Rough figures, taken from calculations and perturbed at random.

The table lists the approximate r2SCAN ΔE_seg (bulk Si → interface) for Br as an interstitial at the interface of Ge on Si(110) (0.8×10¹⁴ per cm²) (remark: another sort of site lies lower) as -0.37 eV.
The table lists the approximate r2SCAN energy of vacancy formation for diffusion of Cu-site Pd via Cu vacancies in Cu (copper) (Fm-3m, fcc) as 1.15 eV.
[approximate HSE06] The metastable (0/+) CTL below the CBM for a substitutional Mg impurity at the Hf site paired with the H interstitial in ordered Hf0.5Zr0.5O2 (Pc, chemically ordered alloy) (remark: the host may rearrange around Mg_Hf–H_i(+1)) is 4.09 eV.
With exchange and correlation described by approximate r²SCAN+rVV10 with HSE06 band edges, the Ec(Sb2S3) - Ec(PdSe2) for a film of Sb2S3(100) on PdSe2(001) is about -0.18 eV.
For reference, the approximate r2SCAN ΔEm ([1 1 0] direction) for La hopping between interstitial positions in HfO2 (hafnium oxide) (P21/c, monoclinic, q=+3) (remark: In r2SCAN a form with the displaced host atom further from the guest, or the host further rearranged, lies up to 0.1 eV below the lowest compact form) is about 2.0 eV.
We consider Ca on Ga's site next to a vacancy of Ga in β-Ga2O3 (C2/m) (remark: Ca_Ga–v_Ga(-3) may not be converged; Ca_Ga–v_Ga can rearrange into a lower defect; the host may rearrange around v_Ga(-2); v_Ga can rearrange into a lower defect), for which the approximate PBE0 pair binding energy ((Ca_Ga-V_Ga)[3-] from Ca_Ga[-] + V_Ga[2-], positive if bound) is -0.53 eV.
Density functional theory with approximate r²SCAN+rVV10 with HSE06 band edges puts the Ec(RuAs2) - Ec(Cu2CdSnTe4) for a film of RuAs2(101) on Cu2CdSnTe4(001) at 0.12 eV.
